Machine-learning estimates, not calculations

ML-estimated HSE06 gives W on Hf's site next to a vacancy of Hf in HfZrO4 (Pc) (an ordered alloy) (remark: shallow levels aren't counted) a (-7/-5) charge transition level above the VBM of 5.46 eV.
estimated HSE06 gives the Cu–N complex (Cu_i–N_i) in monoclinic hafnia (remark: shallow levels aren't counted) a (+3/+4) charge transition level above the VBM of 1.49 eV.
ML-HSE06 predicts that In on Zr's site next to interstitial Mn in monoclinic ZrO2 (P21/c) (remark: shallow levels aren't counted) has a (+2/+3) charge transition level above the VBM of 1.52 eV.
ML-estimated HSE06 predicts that the Ge–Ga complex (Ge_Ga–Ga_i) in wurtzite gallium nitride (remark: shallow levels aren't counted) has a (+2/+4) charge transition level above the VBM of 1.35 eV.
ML-HSE06 predicts that the Cu–Mg complex (Cu_Si–Mg_Si) in zircon-type hafnium silicate (remark: shallow levels aren't counted) has a (-2/-1) charge transition level above the VBM of 1.89 eV.
surrogate HSE06 predicts that the Be–F complex (Be_C–F_C) in 4H-silicon carbide (P63mc, #186) (remark: shallow levels aren't counted) has an acceptor ionization energy (-1/0) of 1.84 eV.
surrogate HSE06 gives the Sn–Te complex (Sn_In–Te_O) in bixbyite indium(III) oxide (Ia-3, #206) (remark: shallow levels aren't counted) a (+5/+7) charge transition level above the VBM of 0.38 eV.
ML-estimated HSE06 predicts that the Fe–Lu complex (Fe_Zn–Lu_Zn) in B4 zinc oxide (remark: shallow levels aren't counted) has a (+1/+2) charge transition level above the VBM of 1.29 eV.
ML-HSE06 gives the As–Ca complex (As_N–Ca_Al) in w-aluminum nitride (remark: shallow levels aren't counted) a (+4/+5) charge transition level above the VBM of 0.04 eV.
ML-predicted HSE06 gives the Ag–H complex (Ag_Al–H_i) in alpha-aluminum oxide (remark: shallow levels aren't counted) a (-3/-1) charge transition level above the VBM of 6.47 eV.
surrogate HSE06 predicts that the Be–Mg complex (Be_Si–Mg_Si) in alpha-quartz silica (remark: shallow levels aren't counted) has a (-2/-1) charge transition level above the VBM of 3.75 eV.
ML-HSE06 gives the Ge–Na complex (Ge_Cu–Na_Cu) in cuprite copper(I) oxide (remark: shallow levels aren't counted) a (0/+1) charge transition level above the VBM of 1.57 eV.
ML-HSE06 predicts that the Si–Fe complex (Si_Ge–Fe_i) in diamond-cubic germanium (Fd-3m, #227) (remark: shallow levels aren't counted) has a (0/+1) charge transition level above the VBM of 0.46 eV.
ML-predicted HSE06 gives the Ta–Mn complex (Ta_Si–Mn_i) in silicon-I (remark: shallow levels aren't counted) a (+1/+2) charge transition level above the VBM of 0.58 eV.
ML-predicted HSE06 gives the B–Li complex (B_Si–Li_i) in sinoite (disilicon dinitride oxide) (remark: shallow levels aren't counted) a (-2/0) charge transition level above the VBM of 5.95 eV.
ML-HSE06 predicts that the Se–Zr complex (Se_O–Zr_Ce) in ceria (cerium dioxide) (remark: shallow levels aren't counted) has a (+2/+4) charge transition level above the VBM of 1.05 eV.
ML-estimated HSE06 predicts that Ni on Ga's site next to Si on Ga's site in beta-Ga2O3 (C2/m) (remark: shallow levels aren't counted) has a (0/+1) charge transition level above the VBM of 1.15 eV.
ML-estimated HSE06 predicts that the Na–Cl complex (Na_B–Cl_i) in hexagonal boron nitride (remark: shallow levels aren't counted) has an acceptor ionization energy (-1/0) of 1.7 eV.
estimated HSE06 predicts that Ag on Ga's site next to Mg on Ga's site in zinc-blende GaSb (F-43m) (remark: shallow levels aren't counted) has a (-3/-2) charge transition level above the VBM of 0.56 eV.
ML-estimated HSE06 gives the Br–Y complex (Br_O–Y_Sc) in C-type scandia (remark: shallow levels aren't counted) a (-3/-1) charge transition level above the VBM of 5.7 eV.
ML-estimated HSE06 gives Na on Mo's site next to interstitial Cr in 2H-MoS2 (P63/mmc) (remark: shallow levels aren't counted) an acceptor ionization energy (-1/0) of 0.5 eV.
ML-predicted HSE06 predicts that the Re–Li complex (Re_C–Li_i) in cubic diamond (carbon) (remark: shallow levels aren't counted) has an acceptor ionization energy (-1/0) of 4.96 eV.
estimated HSE06 gives the Ca–vacancy complex (Ca_B–V_As) in cubic boron arsenide (F-43m, #216) (remark: shallow levels aren't counted) a (0/+1) charge transition level above the VBM of 0.34 eV.
surrogate HSE06 gives Ni on Ge's site next to a vacancy of Ge in rutile GeO2 (P42/mnm) (remark: shallow levels aren't counted) a (0/+1) charge transition level above the VBM of 0.27 eV.
surrogate HSE06 gives the Be–Ta complex (Be_Al–Ta_Al) in zinc blende aluminum arsenide (remark: shallow levels aren't counted) a (0/+1) charge transition level above the VBM of 1.21 eV.
estimated HSE06 gives Mn on In's site next to Si on Ga's site in InGaZnO4 (P2/m) (an ordered alloy) (remark: shallow levels aren't counted) a (+1/+2) charge transition level above the VBM of 0.58 eV.